Ag1 Au31 S16 [R-3m], Sr dopant on an Ag site by ML-r2SCAN with HSE06 band edges (remark: further charges may be stable) → transition level above valence band (0/-1) 2.17 eV